A fitted model's guesses for known or invented materials.

formula & space group & system & functional & frequency below which heat is carried (90%) [cm-1] \\
\hline
Be6Nb2Te2Se9S4 & P21/c & at 300 K & ML-r²SCAN+rVV10 & 105 \\
Gd2SnO5 & C2/c & at a temperature of 300 K & ML-r²SCAN+U & 215 \\